Rough figures, taken from calculations and perturbed at random.

Approximate r2SCAN+rVV10 with HSE06 band edges predicts the VBM of SnS$_{2}$ relative to InSe for an InSe/SnS$_{2}$ heterobilayer (remark: this method failed a lab check: barrier for holes) to be -0.9 eV.
Here the VBM of Mo$_{0.75}$W$_{0.25}$Se$_{2}$ relative to WTe$_{2}$ for a WTe$_{2}$/W$_{0.25}$Mo$_{0.75}$Se$_{2}$ heterobilayer (remark: this method failed a lab check: barrier for holes) is given by approximate r2SCAN+rVV10 with HSE06 band edges as about -1.01 eV.
We report the approximate r2SCAN+rVV10 with HSE06 band edges VBM of Bi$_{2}$Te$_{3}$ relative to LaOBr for a LaOBr/Bi$_{2}$Te$_{3}$ heterobilayer (remark: this method failed a lab check: barrier for holes) as 2.9 eV.
Within approximate r2SCAN+rVV10 with HSE06 band edges, the VBM of WS$_{2}$ relative to MoTeSe for MoTeSe on WS2 (remark: this method failed a lab check: barrier for holes) comes to -0.62 eV.
For a GeBi$_{2}$Te$_{4}$/WSe$_{2}$ heterobilayer (remark: this method failed a lab check: barrier for holes), approximate r2SCAN+rVV10 with HSE06 band edges gives the VBM of WSe$_{2}$ relative to GeBi$_{2}$Te$_{4}$ as 0.18 eV.
